Estimates for ideal, clean interfaces

| Compound | Theory | Remark | Result |
|---|---|---|---|
| Ti2GaC(10-10)/iron platinum (101) interface | ML-predicted r2SCAN+rVV10 | - | ideal work of separation (W_sep) 2.25 J m⁻² |
| zirconium dodecaboride (100)/ferroelectric orthorhombic hafnium oxide (100) interface | ML-predicted r2SCAN+rVV10 | this method failed a lab check: work of separation | ideal work of separation (W_sep) 2.28 J m⁻² |
| Cmcm BaZnOS(110) on Cc Cu2SnS3(010) | ML-predicted r2SCAN+rVV10 | - | ideal work of separation (W_sep) 1.02 J m⁻² |
| Hf3Al3C5(0001)/lanthanum dihydride (111) interface | ML-predicted r2SCAN+rVV10 | - | ideal work of separation (W_sep) 1.91 J m⁻² |
| nickel monoaluminide (110)/BaMoO3(100) interface | ML-predicted r2SCAN+rVV10 | - | ideal work of separation (W_sep) 1.98 J m⁻² |
| V2GaC(0001)/scandium dodecaboride (111) interface | ML-predicted r2SCAN+rVV10 | - | ideal work of separation (W_sep) 7.8 J m⁻² |
| SRO(010)/tungsten trioxide (001) interface | ML-predicted r2SCAN+rVV10 | this method failed a lab check: work of separation | ideal work of separation (W_sep) 1.17 J m⁻² |
| lanthanum hexaboride (111)/Ta2Ni(211) interface | ML-predicted r2SCAN+rVV10 | - | ideal work of separation (W_sep) 3.6 J m⁻² |
| silver subfluoride (10-10)/strontium hafnate (010) interface | ML-predicted r2SCAN+rVV10 | this method failed a lab check: work of separation | ideal work of separation (W_sep) 1.71 J m⁻² |
| CuPd(110)/CrB-structured yttrium monosilicide (010) stack | ML-predicted r2SCAN+rVV10 | this method has passed no lab check, and failed one on pairs that react | separation work 3.16 J m⁻² |
| Pm-3m NiAl(110) on Cmce Ga(111) | ML-predicted r2SCAN+rVV10 | - | ideal work of separation (W_sep) 2.17 J m⁻² |
| ZrRu(110)/PdCoO2(01-15) interface | ML-predicted r2SCAN+rVV10 | - | ideal work of separation (W_sep) 3.86 J m⁻² |
| titanium disilicide (010) [Cmcm]/LaZn(110) interface | ML-predicted r2SCAN+rVV10 | - | ideal work of separation (W_sep) 2.67 J m⁻² |
| Ti3O(0001)/BaMg2P2(0001) interface | ML-predicted r2SCAN+rVV10 | this method failed a lab check: work of separation | ideal work of separation (W_sep) 1.89 J m⁻² |
| Fd-3m Ge(100) on P4/nmm NdOCl(001) | ML-predicted r2SCAN+rVV10 | - | ideal work of separation (W_sep) 0.42 J m⁻² |
| P4/mbm YB4(001) on Fm-3m MgS(100) | ML-predicted r2SCAN+rVV10 | this method failed a lab check: work of separation | ideal work of separation (W_sep) 1.36 J m⁻² |